ML-r²SCAN+rVV10 gives orthorhombic PtSi(011) on top of cubic InP(100) an interface dipole of 0.11 eV.

ML-r²SCAN+rVV10 predicts that P4bm Ba2TiSi2O8(100) on Pca21 ZrO2(100) has an interface dipole of -1.60 eV.

ML-r²SCAN+rVV10 predicts that B2 NdHg(100) on top of cubic Xe(111) has an interface dipole of 0.91 eV.

ML-r²SCAN+rVV10 predicts that tetragonal CdAs$_{2}$(110) on top of scheelite-type CaWO$_{4}$(001) has an interface dipole of 0.25 eV.

ML-r²SCAN+rVV10 gives Fd-3m ZrMo2(100) on Ia-3 Dy2O3(110) an interface dipole of 2.06 eV.

ML-r²SCAN+rVV10 gives body-centered cubic Nb(110) on top of trigonal Mg$_{3}$Sb$_{2}$(0001) an interface dipole of 1.92 eV.

ML-r²SCAN+rVV10 predicts that P63/mmc Ta2AlC(0001) on Fm-3m Ar(111) has an interface dipole of 0.41 eV.

ML-r²SCAN+rVV10 gives monoclinic V$_{2}$O$_{5}$(001) on top of tetragonal SrWO$_{4}$(112) an interface dipole of -0.03 eV.

ML-r²SCAN+rVV10 predicts that cubic GaSb(110) on top of cubic ScNiBi(110), coincidence cell 2 has an interface dipole of 0.32 eV.

ML-r²SCAN+rVV10 gives tetragonal Rb$_{2}$HgO$_{2}$(001) on top of cubic TlBr(110) an interface dipole of -2.36 eV.

ML-r²SCAN+rVV10 predicts that hexagonal GaN(11$\bar{2}$0) on top of tetragonal CuGaS$_{2}$(110) has an interface dipole of -0.45 eV.

ML-r²SCAN+rVV10 gives P63/mmc Mg(10-11) on R-3m Ba3Nb2O8(01-12) an interface dipole of 1.93 eV.

ML-r²SCAN+rVV10 gives P21/m MoTe2(001) on F-43m InSb(110) an interface dipole of 0.22 eV.

ML-r²SCAN+rVV10 gives α-GaF$_{3}$(10$\bar{1}$4) on top of rhombohedral InBO$_{3}$(10$\bar{1}$4) an interface dipole of 2.45 eV.

ML-r²SCAN+rVV10 predicts that P42/mnm SnO2(100) on C2/c BiVO4(010) has an interface dipole of 0.59 eV.

ML-r²SCAN+rVV10 predicts that Fm-3m NdSb(100) on Fm-3m Mg2Si(111) has an interface dipole of 0.80 eV.